Machine-learning estimates, not calculations

| Formula | Method | Remark | Interfacial cleavage energy [J/m^2] |
|---|---|---|---|
| Ta(110)–Ca-ended orthorhombic perovskite-structured CaTiO3(010) interface | ML-estimated r2SCAN+rVV10 | this method failed a lab check: a work of adhesion's change between two substrates | 1.69 |